Surrogate-model predictions

formula & case & theory & remark & (0/1-) charge transition level below the CBM [eV] \\
\hline
m-HfO2 & O_i–Re_Hf complex & surrogate HSE06 & shallow levels aren't counted & 2.41 \\